Output of a DFT surrogate for possibly hypothetical materials (not calculations)

[ML-HSE06] ordered Sn0.75Ge0.25S2 (space group P2/m): estimated VBM–CBM gap = 1.8 eV